Estimates, from a fitted model

Columns: ML-estimated volume per atom [Å³]; ML-estimated formation enthalpy [eV/atom]
SmPu3Cu 25.9 -0.15
ThAs2SO9 14.22 -2.1
PuF3 13.52 -4.1
PuGe2Au2 19.52 -0.47
UPdS3 19.74 -1.2
Th3Cu2Se6I6Cl2 32.1 -1.2
UPC4Br2O6 19.87 -1.4